Surrogate-model predictions for possibly hypothetical materials.

crystal, space group, theory, result
Li2Sr4Sb3F2, P6_3/mmc, ML-r2SCAN+rVV10, modulus of rigidity 27.3 GPa
RaVOH4, Pca2_1, ML-r2SCAN+U, CBM effective mass 1.97 m₀